Neural-network predictions for known or invented materials (not first-principles results).

We ran ML-r²SCAN on Cs4KLiGa2H12 [R-3m] and found that its hole effective mass mh* in the (001) plane is 2.37 m_e.
We ran ML-r²SCAN on Ba₂BeSi₂O₇ [P4̄2₁m] and found that its hole effective mass mh* in the (001) plane is 5.9 m_e.
When Cs₃Rb₃Sn₂Hg₄F₁₈ [P3̄m1] is calculated with ML-r²SCAN, the hole effective mass mh* in the (001) plane is 1.12 m_e.
We ran ML-r²SCAN on FrNaF₆ [R3̄m] and found that its hole effective mass mh* in the (001) plane is 9.3 m_e.
When Ag₂Rb₅O₂Cl₃ [I4/mmm] is calculated with ML-r²SCAN+rVV10, the hole effective mass mh* in the (001) plane is 1.32 m_e.
We ran ML-r²SCAN+U on Ag₂MnF₈ [P3̄m1] and found that its hole effective mass mh* in the (001) plane is 5.8 m_e.
When GdZnPSe [R-3m] is calculated with ML-r²SCAN, the hole effective mass mh* in the (001) plane is 0.64 m_e.
We ran ML-r²SCAN on HgCd(SeCN)₄ [I4̄] and found that its hole effective mass mh* in the (001) plane is 6.9 m_e.
We ran ML-r²SCAN on Mg₂Ag₃PC₄SO₁₁ [R3c] and found that its hole effective mass mh* in the (001) plane is 5.5 m_e.
When NaCdScCl₆ [P3̄1c] is calculated with ML-r²SCAN+rVV10, the hole effective mass mh* in the (001) plane is 7.2 m_e.
When CsNaThF6 [P-3] is calculated with ML-r²SCAN, the hole effective mass mh* in the (001) plane is 17.6 m_e.
When Ca3N2 [P-3m1] is calculated with ML-r²SCAN+rVV10, the hole effective mass mh* in the (001) plane is 2.30 m_e.
We ran ML-r²SCAN on Ba3CaIrO6 [R-3c] and found that its hole effective mass mh* in the (001) plane is 4.2 m_e.
We ran ML-r²SCAN+rVV10 on SnMo₃Se₄S₄ [P3m1] and found that its hole effective mass mh* in the (001) plane is 1.00 m_e.
We ran ML-r²SCAN+rVV10 on Ba₃As₂ (barium arsenide) [R3̄c] and found that its hole effective mass mh* in the (001) plane is 2.77 m_e.
When Y₂OTeF₂ [P6₃/m] is calculated with ML-r²SCAN, the hole effective mass mh* in the (001) plane is 2.42 m_e.
We ran ML-r²SCAN+U on SrCo₂(PO₄)₂ [R3̄] and found that its hole effective mass mh* in the (001) plane is 6.9 m_e.
When LaYTeS₆ [P3̄1c] is calculated with ML-r²SCAN, the hole effective mass mh* in the (001) plane is 1.92 m_e.
When Ra₃Y₂MoO₉ [P3̄m1] is calculated with ML-r²SCAN, the hole effective mass mh* in the (001) plane is 1.82 m_e.
When KAgFeI4 [I-4] is calculated with ML-r²SCAN+U+rVV10, the hole effective mass mh* in the (001) plane is 3.7 m_e.
When NaMn₈Tl₇Cu₈S₁₆ [I4̄m2] is calculated with ML-r²SCAN, the hole effective mass mh* in the (001) plane is 2.53 m_e.
When TlSb(SO₄)₂ [P3̄] is calculated with ML-r²SCAN, the hole effective mass mh* in the (001) plane is 6.9 m_e.
When SrTeO₄ (strontium tellurate) [P6₄22] is calculated with ML-r²SCAN, the hole effective mass mh* in the (001) plane is 5.8 m_e.
We ran ML-r²SCAN+U+rVV10 on Cr₃TeF₇ [P3m1] and found that its hole effective mass mh* in the (001) plane is 5.5 m_e.
When KTlMgF₄ [I4mm] is calculated with ML-r²SCAN, the hole effective mass mh* in the (001) plane is 1.09 m_e.
When Cs₃BiF₆ [I4/m] is calculated with ML-r²SCAN, the hole effective mass mh* in the (001) plane is 5.0 m_e.
When CsRb2Cl3 [P-3m1] is calculated with ML-r²SCAN+rVV10, the hole effective mass mh* in the (001) plane is 4.8 m_e.
We ran ML-r²SCAN+rVV10 on Cs2Sr2SbAs [P4mm] and found that its hole effective mass mh* in the (001) plane is 1.77 m_e.
When Y2TiWO8 [I-4] is calculated with ML-r²SCAN, the hole effective mass mh* in the (001) plane is 2.55 m_e.
When Cs₁₂Ca₇SnBi₉P [P6̄2m] is calculated with ML-r²SCAN+rVV10, the hole effective mass mh* in the (001) plane is 2.59 m_e.
When Mn₂RhS₄ [P4₁22] is calculated with ML-r²SCAN, the hole effective mass mh* in the (001) plane is 4.2 m_e.
We ran ML-r²SCAN+rVV10 on SrZn₃S₄ [I4̄2m] and found that its hole effective mass mh* in the (001) plane is 0.98 m_e.